* MoNi3 contact on Ge(110): ML-r2SCAN with HSE06 band edges (remark: this method failed a lab check) n-type Schottky barrier height 0.54 eV